Crystal, Symmetry, System, Method, Remark, Result
ordered Zn₀.₅Cd₀.₅Se, #31, "neutral vacant selenium site, Se-rich conditions", ML-r2SCAN+rVV10, -, E_f 2.88 eV
Nb₃Pd₄Al₄, #71, "neutral vacant palladium site, Pd-rich conditions", ML-r2SCAN, -, E_f 2.29 eV
53.8Ta₂O₅-24.6TiO₂-21.5GeO₂ glass (mol%), -, -, ML-r2SCAN, a learned potential made the glass, total dielectric constant (electronic + ionic) 17.6
P3̄m1 platinum diselenide (0001) deposited on I4/mmm barium peroxide (001), -, -, ML-r2SCAN+rVV10 with HSE06 band edges, this method failed a lab check, n-type Schottky barrier height 2.75 eV
magnesium metavanadate, #12, aluminum substitutional on vanadium, "an ML model of the study of a defect (r2SCAN, against HSE06's band edges)", further charges may be stable, "defect formation energy E_f (EF at midgap, most favorable chemical potentials) 3.15 eV"
thorium nitride bromide, #129, -, ML-r2SCAN+rVV10, -, effective mass of holes 1.23 m_0
LiLaV₂O₆, #65, -, ML-r2SCAN, -, shear modulus 107 GPa
Rb₈Hg₂Ga₅VTe₁₆, #111, -, ML-r2SCAN+rVV10, -, predicted E_gap 0.61 eV
Ba₂LaSi₆Pd₆, #12, (010) facet, ML-r2SCAN+rVV10, -, electron work function 3.63 eV
Sc₆Co₇Al₁₆, #69, "neutral vacant cobalt site, Co-rich conditions", ML-r2SCAN, -, E_f 1.33 eV
Sc₂₅GaO₃₉, #1, nitrogen substitutional on oxygen, ML-r2SCAN with HSE06 band edges, further charges may be stable, acceptor level (0/-) above Ev 1.96 eV
C₈H₁₀, #14, "(101̄) facet, from the bulk band edges", ML-HSE06, -, IP 5.92 eV
CsNaZnS2, C2/c, -, ML-r2SCAN+rVV10, -, effective mass of holes 2.07 m_0
amorphous Zn33Mg29In28Ga10 oxide, -, -, ML-r2SCAN+rVV10, a learned potential made the glass, energy of formation -2.00 eV per atom
barium(110) coating on strontium fluoride (111), -, -, ML-r2SCAN+rVV10 with HSE06 band edges, -, n-type Schottky barrier height 1.20 eV
NaHf₃O₂Y₂, #194, -, ML-r2SCAN, -, predicted E_gap 0.00 eV
tellurium, #166, dilute-limit Sc incorporation, ML-r2SCAN+rVV10, -, ΔH_sol (elemental solute reference) -2.74 eV
Ca2BiVO6, Cmc21, Pb on Bi's site, ML-HSE06, further charges may be stable, acceptor level (0/-) above Ev 1.25 eV
InNbF8, P-1, (010) surface, ML-r2SCAN, -, IP 10.27 eV
K2NaMnH6, Fm-3m, -, ML-r2SCAN, -, shear modulus 17.3 GPa
BaAg₃GaSe₄, #12, "silver self-interstitial, at the chemical potential limit most favorable to the defect", ML-r2SCAN+rVV10 with HSE06 band edges, further charges may be stable, E_form (EF at midgap) 0.64 eV
ordered In₀.₇₅Ga₀.₂₅Sb, #215, -, ML-r2SCAN+rVV10, -, ΔHf -0.18 eV per atom
Na₂SrZnSiO₅, #198, -, ML-r2SCAN, -, predicted E_gap 3.52 eV
4H-SiC(0001)/ScPt interface, -, -, ML-r2SCAN, -, specific interfacial energy 1.60 J/m2
Y₂₁Ti₃Al₇In, #187, -, ML-r2SCAN, -, predicted E_gap 0.00 eV
Ca₂PdTiO₆, #14, -, ML-r2SCANh, -, εs 36.9
Hf₀.₃₂Si₀.₂₈Ge₀.₂₅Y₀.₁₅O₀.₇₇N₀.₇₇ glass, -, -, ML-r2SCAN+rVV10, a learned potential made the glass, energy of formation -2.11 eV per atom
In5Ga2Sn2, C2/m, -, ML-r2SCAN, -, shear modulus 7.8 GPa
CaPuF₆, #166, "(011̄5) facet, from the bulk band edges", ML-r2SCAN+U, -, IP 8.02 eV
BaZnGeSe₄, #23, (101) facet, ML-r2SCAN, -, γ_surf 0.35 J/m2
Ti₈Tl₂Al₂N₅, #164, -, ML-r2SCAN, -, predicted E_gap 0.00 eV
La7Sc4Ag4Sb, P-4m2, -, ML-r2SCAN, -, plasma energy 1.95 eV